Approximate values: calculated results with some random noise added.

Result for a complex of N at the P position and Zn at the Ga position (N(P)–Zn(Ga)) in zinc blende gallium phosphide, approximate HSE06 hybrid DFT level, pair binding energy (isolated defects minus complex) for neutral defects: 0.05 eV.
Approximate HSE06 hybrid DFT puts the pair binding energy (isolated defects minus complex) for neutral defects for a complex of B at the Ga position and Mg at the Ga position (B(Ga)–Mg(Ga)) in zinc blende gallium arsenide at -0.1 eV.
The predicted pair binding energy (isolated defects minus complex) for neutral defects for a complex of S at the O position and the Si vacancy (S(O)–V(Si)) in α-quartz silica, using approximate HSE06 hybrid DFT, is about 6.64 eV.
Note on a complex of La at the Al position and the O vacancy (La(Al)–V(O)) in alpha-alumina (R-3c, no. 167): pair binding energy (isolated defects minus complex) for neutral defects with approximate HSE06 hybrid DFT is 1.0 eV.
For a complex of F at the O position and Si at the La position (F(O)–Si(La)) in hexagonal lanthanum oxide (remark: a level of F_O(0) may be missing), the pair binding energy (isolated defects minus complex) for neutral defects at the approximate HSE06 hybrid DFT level of theory is 0.8 eV.
This section concerns Al on Si's site next to O on C's site in 4H-SiC (P63mc), whose pair binding energy (isolated defects minus complex) for neutral defects in approximate HSE06 hybrid DFT is 3.57 eV.
When a complex of N at the O position and Sn at the In position (N(O)–Sn(In)) in monoclinic InGaZnO4 (IGZO) (P2/m, no. 10, ordered mixed crystal) is treated with approximate HSE06 hybrid DFT, the pair binding energy (isolated defects minus complex) for neutral defects is about 1.5 eV.
Going by approximate HSE06 hybrid DFT, the pair binding energy (isolated defects minus complex) for neutral defects for a complex of Si at the La position and the La vacancy (Si(La)–V(La)) in hexagonal lanthanum oxide (P-3m1, no. 164) (remark: the host may rearrange around Si_La–v_La(0); Si_La–v_La can rearrange into a lower defect; the host may rearrange around v_La(0)) should be 3.54 eV.
We report the approximate HSE06 hybrid DFT pair binding energy (isolated defects minus complex) for neutral defects for a complex of Al at the Hf position and Al at the Hf position (Al(Hf)–Al(Hf)) in polar orthorhombic hafnium oxide (Pca21, no. 29) (remark: the host may rearrange around Al_Hf–Al_Hf(0)) as 1.67 eV.
The pair binding energy (isolated defects minus complex) for neutral defects that approximate HSE06 hybrid DFT assigns to Ge on Al's site next to Ti on Al's site in alpha-Al2O3 (R-3c) is about 0.20 eV.
With the approximate HSE06 hybrid DFT functional, the pair binding energy (isolated defects minus complex) for neutral defects for a complex of C at the O position and Nb at the Hf position (C(O)–Nb(Hf)) in baddeleyite-type hafnium oxide works out to about 1.89 eV.
Evaluating the pair binding energy (isolated defects minus complex) for neutral defects for a complex of Se at the P position and H in an interstitial position (Se(P)–H(i)) in ZB indium phosphide with approximate HSE06 hybrid DFT gives about 1.0 eV.
Q: What is the approximate HSE06 hybrid DFT pair binding energy (isolated defects minus complex) for neutral defects for Be on Ga's site next to Fe on Ga's site in β-Ga2O3 (C2/m)? A: 0.3 eV.
